Output of a DFT surrogate for materials that may not exist (not first-principles results).

Task: estimate the ML-r2SCAN, from the Fermi surface result for Y2Ir5Sn [Pbam].
Answer: mean plasma frequency 2.75 eV

Task: estimate the ML-r2SCAN+U and HSE06 result for Ca2Lu4Ti19Cr2O42 [P1].
Answer: static dielectric constant 19.8

Task: estimate the ML-HSE result for CuScS2 [C2/m].
Answer: electronic permittivity 7.56

Task: estimate the ML-r2SCAN+rVV10 with HSE06 band edges result for ZrS (001) on top of Ba3GeO (010) (remark: this method failed a lab check).
Answer: electron barrier 0.63 eV

Q: What does ML-r2SCAN+rVV10 give for amorphous Zn0.81W0.1Ga0.09O1.245 (remark: a learned potential made the glass)?
A: The density is 5.86 g/cm³.

Task: estimate the ML-r2SCAN+rVV10 with HSE06 band edges result for a SrF2 (111)/CdZnTe2 (100) [zincblende (110)] junction.
Answer: valence offset (film less substrate) -4.84 eV

Task: estimate the ML-r2SCAN with HSE06's shift result for amorphous BAlOxNy (B:Al = 58:42, O:N = 90:10) (remark: a learned potential made the glass; this method failed a lab check).
Answer: predicted Tauc gap 6.09 eV

Q: What does ML-r2SCAN+rVV10 give for Cs2CdTiSe4 [Pmm2] (temperature: 300)?
A: The mean lattice thermal conductivity with one isotope of each element at 300 K by the Boltzmann equation in r2SCAN is 0.43 W/(m K).